ML estimates for materials that may not exist.

When MgMn₄N₅ [No. 6] is calculated with ML-DFT-r2SCAN, the incompressibility is 136 GPa.